Estimates, from a fitted model

# ML-estimated highest optical phonon frequency [cm^-1]; ML-estimated melting point [K]; ML-estimated bulk modulus [gigapascals]
Ce4Rh2O: 320 1241 73
rubidium manganese silver carbide (RbMn0.08Ag0.92C2): 1900 893 24.6
Cmcm NdSb3O9: 860 1761 154
palladium zinc oxide (PdZnO2): 620 1576 153
SbSe: 200 886 39.8
strontium europium hydride (Sr2EuH6): 1300 1151 36.8
potassium lead chloride (K2PbCl6): 290 671 13.5
Sr3Al6Si2Mo2O22: 1100 1657 83